Sr-Au-La compound SrAu2La2 (I4/mmm, No. 139), interstitial gold diffusion, path: the easiest / ML-r2SCAN on a learned potential's paths / migration energy barrier: 0.49 eV
ordered Cd0.5Zn0.5Se (P-4m2, No. 115), interstitial selenium diffusion, path: the easiest / ML-r2SCAN+rVV10 on a learned potential's paths / migration energy barrier: 0.30 eV
Co-Ni-Ga compound CoNi3Ga8 (Pm-3m, No. 221), interstitial gallium diffusion, path: the easiest / ML-r2SCAN on a learned potential's paths / migration energy barrier: 0.56 eV
Ba6La2In4O15 (barium lanthanum indium oxide) (Cc, No. 9), oxygen diffusion via vacancies, ion charge: -2, path: the easiest / ML-HSE06 on a learned potential's paths / migration energy barrier: 0.51 eV
BaNd2Sc2O7 (barium neodymium scandium oxide) (Cc, No. 9), oxygen diffusion via vacancies, ion charge: -2, path: the easiest / ML-r2SCAN on a learned potential's paths / migration energy barrier: 0.55 eV
Ni2Mo3O8 (nickel molybdenum oxide) (P63mc, No. 186), nickel diffusion via vacancies, ion charge: 2, path: the easiest / ML-HSE06 on a learned potential's paths / migration energy barrier: 1.20 eV
Sb3O4Cl (P2/c), Cl migration by the interstitial mechanism, charge: 3, path: the easiest / ML-r2SCAN on a learned potential's paths / migration energy barrier: 0.41 eV
Hg3Cs2SiTe6 (C2/c, No. 15), cesium diffusion via vacancies, ion charge: 2, path: the easiest / ML-HSE06 on a learned potential's paths / migration energy barrier: 0.60 eV